Na2SiTeO6 (No. 146), Si-on-Te antisite defect, at the allowed chemical potentials that minimize its formation energy
functional: ML-r²SCAN with HSE06 band edges
remark: further charges may be stable
formation energy with the Fermi level at midgap: 3.14 eV

BaPr3Cu4 (No. 156)
functional: ML-r²SCAN+rVV10
bulk modulus B0: 36.2 GPa